Predictions of a model fitted to DFT for possibly hypothetical materials:

| Formula | Space group | Case | Theory | Energy of formation [eV] |
|---|---|---|---|---|
| tetragonal AuNbRhTi | P4mm | neutral gold vacancy defect, under gold-rich conditions | ML-DFT (r2SCAN) | 1.7 |
| hexagonal Te4W3 | P63/m | neutral tellurium vacancy defect, under tellurium-rich conditions | ML-r2SCAN+rVV10 | 2.5 |
| hexagonal As3Ni4Sn | P-6m2 | neutral tin vacancy defect, under tin-rich conditions | ML-DFT (r2SCAN) | 1.5 |
| monoclinic Ni2S5Sb2 | P21/c | neutral antimony vacancy defect, under antimony-rich conditions | ML-r2SCAN+rVV10 | 1.9 |
| monoclinic O8TeZr3 | P21/c | neutral oxygen vacancy defect, under oxygen-rich conditions | ML-DFT (r2SCAN) | 3.7 |
| YCrTeO6 | P-31c | neutral Te vacancy, Te-rich | ML-r2SCAN+U | 8.2 |
| Hg2NBr | I-42d | neutral Br vacancy, Br-rich | ML-DFT (r2SCAN) | 1.6 |
| tetragonal AgCdMgSe4Sn | I-4 | neutral selenium vacancy defect, under selenium-rich conditions | ML-DFT (r2SCAN) | 1.8 |